Surrogate-model predictions

TaO₂ (100)/Mo₃Si (100) / estimated r²SCAN+rVV10 / work of separation W_sep 2.75 J/m^2
Ta₅Si₃ (110)/ScAlO₃ (001) / estimated r²SCAN+rVV10 (remark: this method failed a lab check: work of separation) / work of separation W_sep 2.04 J/m^2
Ba₃In₂O₆ (001)/Sr₂ZnN₂ (001) / estimated r²SCAN+rVV10 / work of separation W_sep 0.78 J/m^2
Pd₃Sn (111)/Nb₂AlC (0001) / estimated r²SCAN+rVV10 / work of separation W_sep 4.24 J/m^2
PdCu₃ (100)/PtCoO₂ (0001) / estimated r²SCAN+rVV10 / work of separation W_sep 4.87 J/m^2
Na (100)/Ni (111) / estimated r²SCAN+rVV10 / work of separation W_sep 1.4 J/m^2
CoB (210)/VIr₃ (110) / estimated r²SCAN+rVV10 / work of separation W_sep 4.76 J/m^2
BaNb₄O₆ (001)/MoN (10-10) / estimated r²SCAN+rVV10 / work of separation W_sep 2.06 J/m^2
AuSn (10-11)/CaO₂H₂ (0001) / estimated r²SCAN+rVV10 (remark: this method failed a lab check: work of separation) / work of separation W_sep 0.38 J/m^2
Cmcm HfGe2(010) on Cmcm La3TaO7(100) / estimated r²SCAN+rVV10 (remark: this method failed a lab check: work of separation) / work of separation W_sep 1.03 J/m^2
P6/mmm TaB2(10-11) on I4/mmm Pt2Si(112) / estimated r²SCAN+rVV10 / work of separation W_sep 2.71 J/m^2
Fm-3m Ag(110) on Pm-3m NbIr3(111) / estimated r²SCAN+rVV10 / work of separation W_sep 2.78 J/m^2
ScAl₃ (100)/Sr₃P₄ (100) / estimated r²SCAN+rVV10 (remark: this method failed a lab check: work of separation) / work of separation W_sep 1.69 J/m^2
Cu₃NbSe₄ (110)/ZrGeTe₄ (010) / estimated r²SCAN+rVV10 / work of separation W_sep 0.34 J/m^2
P6222 TaGe2(10-10) on Aea2 Si2CN4(100) / estimated r²SCAN+rVV10 (remark: this method failed a lab check: work of separation) / work of separation W_sep 1.97 J/m^2
Cu₃Au (111) deposited on TaN-terminated Ta₂N (11−21) / estimated r²SCAN+rVV10 (remark: this method has passed no lab check, and failed one on pairs that react) / work of separation W_sep 3.21 J/m^2